Machine-learning estimates, not calculations

Crystal & Theory & Remark & Work of separation [J/m²] \\
\hline
VIr$_3$(110) grown on Ir$_2$Si(010) & ML-r²SCAN+rVV10 & - & 4.93 \\
TiSi$_2$(111) (Fddd) grown on Ti$_2$O(01$\bar{1}$1) & ML-r²SCAN+rVV10 & - & 2.8 \\
YGe$_3$(010) grown on tetragonal BaTiO$_3$(100) & ML-r²SCAN+rVV10 & this method failed a lab check: work of separation & 3.3 \\
PdCoO$_2$(01$\bar{1}$2) grown on RbAu(110) & ML-r²SCAN+rVV10 & this method failed a lab check: work of separation & 0.99 \\
LaSe(100) grown on Pd$_3$Te$_2$(010) & ML-r²SCAN+rVV10 & - & 1.65 \\
Ni$_3$P(101) grown on V$_6$C$_5$(0001) & ML-r²SCAN+rVV10 & - & 4.23 \\
LaPt$_2$(111) grown on ZrW$_2$(111) & ML-r²SCAN+rVV10 & - & 4.65 \\
TaN(10$\bar{1}$0) (P$\bar{6}$2m) grown on Pt$_2$B(10$\bar{1}$0) & ML-r²SCAN+rVV10 & - & 4.29 \\
MgAu(100) grown on ZrSi$_2$(021) & ML-r²SCAN+rVV10 & - & 2.16 \\
Zr$_5$Si$_3$(10$\bar{1}$0) grown on Ni$_2$Si(100) & ML-r²SCAN+rVV10 & - & 4.38 \\
Pd$_2$B(010) grown on IrGe(011) & ML-r²SCAN+rVV10 & - & 2.27 \\
Fm-3m Co(110) on F-43m HoNiSb(110) & ML-r²SCAN+rVV10 & this method failed a lab check: work of separation & 3.04 \\
CrB$_4$(100) grown on Ag(110) & ML-r²SCAN+rVV10 & - & 2.61 \\
P63/mmc TaS2(0001) on Cmcm SrSn(111) & ML-r²SCAN+rVV10 & - & 1.31 \\
Pm-3m FeRh(110) on I41/amd WB(112) & ML-r²SCAN+rVV10 & - & 4.44 \\
RuAl(110)/TiSi-terminated Ti$_5$Si$_3$(10$\bar{1}$1) & ML-r²SCAN+rVV10 & this method has passed no lab check, and failed one on pairs that react & 3.67 \\
SmSI(0001) grown on Na$_2$Se(111) & ML-r²SCAN+rVV10 & - & 0.29 \\
Im-3m Li(110) on Cmcm Nb2B3(010) & ML-r²SCAN+rVV10 & - & 2.1 \\
P4/mmm CoPt(001) on F-43m AlP(110) & ML-r²SCAN+rVV10 & this method failed a lab check: work of separation & 3.05 \\
ZrGe(110) grown on hexagonal GaN(11$\bar{2}$0) & ML-r²SCAN+rVV10 & this method failed a lab check: work of separation & 1.82 \\
P63mc ZnO(0001)A on R3m ZrCl2(0001) & ML-r²SCAN+rVV10 & - & 0.47 \\
ErSb(100) grown on FeAs$_2$(101) & ML-r²SCAN+rVV10 & this method failed a lab check: work of separation & 1.6 \\
cubic La(110) grown on TiSi$_2$(010) (Fddd) & ML-r²SCAN+rVV10 & - & 2.8 \\
Aea2 Si2CN4(100) on F-43m LiAlGe(110) & ML-r²SCAN+rVV10 & - & 1.27 \\
Pm-3m BaNbO3(100) on I-4 ZnAl2Te4(100) & ML-r²SCAN+rVV10 & this method failed a lab check: work of separation & 0.65 \\
Cmcm YGe(111) on P63/mmc InGaO3(0001) & ML-r²SCAN+rVV10 & this method failed a lab check: work of separation & 2.09 \\
MgB$_2$(10$\bar{1}$0) grown on PdAs$_2$(100) & ML-r²SCAN+rVV10 & - & 1.98 \\
Cu$_3$Al(021) grown on ThNi$_2$(10$\bar{1}$1) & ML-r²SCAN+rVV10 & - & 2.88 \\
CaZrO$_3$(010) grown on GaAs(110) & ML-r²SCAN+rVV10 & - & 0.93 \\
InI(010) grown on Bi$_2$MgO$_6$(110) & ML-r²SCAN+rVV10 & - & 1.77 \\
RuAl(110)/Ti-terminated Ti$_3$SiC$_2$(0001) & ML-r²SCAN+rVV10 & this method has passed no lab check, and failed one on pairs that react & 4.92 \\
HfIr$_3$(111) grown on Tm$_2$O$_2$S(0001) & ML-r²SCAN+rVV10 & this method failed a lab check: work of separation & 2.07 \\